* monoclinic NaNbS6 (Cc), at 300 K: ML-r²SCAN isotopically pure lattice thermal conductivity 0.95 W m-1 K-1